According to ML-r2SCAN+rVV10, the (001) surface plane of AlZn2RbS4 (space group I-42m) has an ionization potential (IP) of 3.16 eV. According to ML-r2SCAN, dilute-limit Ni incorporation in Al (space group Fm-3m) has an enthalpy of dissolution of the solute from its elemental form of -0.92 eV. According to ML-RPBE, the (101) surface plane of SnRh3 (space group I4/mcm) has a ΔE_H (RPBE) of -0.50 eV. At the ML-r2SCAN level, the (001) surface of Ba2Nb5O9 (space group P4/mmm) shows a γ_surf of 1.11 J/m^2. According to ML-PBEsol, CuBaTe2AsS (space group Pbam) has a bulk modulus K of 39.9 GPa. According to ML-r2SCAN+rVV10, single-layer PbI2 supported on In(001) has an unrelaxed work of separation W_sep of 0.24 J/m^2. According to ML-HSE06 with spin-orbit coupling, AlZnLiTe3 (space group Cm) has a predicted band-gap energy of 2.28 eV. According to ML-r2SCAN+rVV10, RbNaMg2AlInF12 (space group P-1) has a ΔEf of -3.50 eV atom⁻¹. According to ML-r2SCAN, Cd2F5 (space group I-42m) has a high-frequency dielectric constant ε∞ (r2SCAN) of 3.43. At the ML-r2SCAN+rVV10 level, Al2GaRbCl8 (space group R-3) shows an electron band mass of 0.70 m_0. At the ML-r2SCAN level, CaZr3Si2 (space group C2/m) shows a bare plasma frequency ωpl of 1.98 eV. According to ML-r2SCAN, Cu2Pd3 (space group P4/m) has a bare plasma frequency ωpl of 4.65 eV. At the ML-r2SCAN+rVV10 level, the interchange of one Ca atom and one Ti atom in (H3O)2CaTi2(PO4)6·2H2O (space group P1) (charge: 0) shows a swap energy ΔE_swap for two nearby atoms of 2.39 eV. According to ML-r2SCAN, AgGaSbS4 (space group Imma) has a bare plasma frequency ωpl of 2.14 eV. At the ML model of a dielectric-dependent hybrid with spin–orbit coupling level, the interface of Ca0.5Pb0.5Zr0.75Sn0.25O3 with La0.5Y0.5LuO3, pseudomorphic on SrHf0.75Ti0.25O3(001) (remark: this method failed a lab check) shows a CBM of La0.5Y0.5LuO3 relative to Ca0.5Pb0.5Zr0.75Sn0.25O3 of 1.76 eV. At the ML-r2SCAN level, the (221) surface plane of Pd3Ga (space group Pm-3m) shows a workfunction of 4.64 eV. At the ML-r2SCAN level, amorphous Al78Si18Sr4 oxide (remark: a learned potential made the glass) shows a predicted gap with tail states of 4.24 eV. According to ML-r2SCAN+rVV10 with HSE06 band edges, an orthorhombic PtSi(101)/B3 AlSb(110) stack (remark: this method failed a lab check) has an n-type Schottky barrier of 1.00 eV. At the ML-r2SCAN level, a dilute Sn solute in Ni (space group Fm-3m) shows an enthalpy of dissolution of the solute from its elemental form of 0.05 eV. According to ML-r2SCAN, the (010) surface plane of Sb2O5S (space group Aem2) (from the bulk band edges) has an ionization potential (IP) of 6.77 eV. According to ML-r2SCAN+rVV10 with HSE06 band edges, a tetragonal NbAs(001)/orthorhombic Sb2S3(100) stack (remark: this method failed a lab check) has an n-type Schottky barrier of 0.88 eV. According to ML-r2SCAN+rVV10 with HSE06 band edges, a 3C-Ag(111)/cubic Ba2MgWO6(100) stack (remark: this method failed a lab check) has an n-type Schottky barrier of 0.88 eV. At the ML-r2SCAN+rVV10 level, amorphous In55Mo35Hf10 oxide (remark: a learned potential made the glass) shows a density ρ of 6.62 g cm⁻³.